Estimates, from a fitted model

Working with BiErS2O9? Remember its ML-estimated band gap is 4.4 electron-volts.
Working with CeO1.8S0.2N0.0042? Remember its ML-estimated band gap is 2.9 electron-volts.
Working with Ag2Bi0.4I5Tb0.6? Remember its ML-estimated band gap is 1.7 electron-volts.
Working with NaGa0.8Sc0.2Te2? Remember its ML-estimated band gap is 1.2 electron-volts.
Working with Fe1.97Au0.03GeS4? Remember its ML-estimated band gap is 1.2 electron-volts.
Working with Ba1.58Sr0.42WO5? Remember its ML-estimated band gap is 3.7 electron-volts.
Working with YBa3S6Pb? Remember its ML-estimated band gap is 1.8 electron-volts.
Working with YAl3B3.7Fe0.3O12? Remember its ML-estimated band gap is 4.8 electron-volts.
Working with BiBr0.74OF0.26? Remember its ML-estimated band gap is 2.8 electron-volts.
Working with SnYKS4? Remember its ML-estimated band gap is 2.7 electron-volts.
Working with Ag2H5C6SIO5? Remember its ML-estimated band gap is 3.1 electron-volts.
Working with ReH6Ru0.75Ti0.25N3O4? Remember its ML-estimated band gap is 2.2 electron-volts.
Working with CaSr2Sb2? Remember its ML-estimated band gap is 1.8 electron-volts.
Working with Rb2InAgBr6? Remember its ML-estimated band gap is 2.5 electron-volts.
Working with Rb2P2O4 (No. 14)? Remember its ML-estimated band gap is 5.7 electron-volts.
Working with ZnGeSb2? Remember its ML-estimated band gap is 0.04 electron-volts.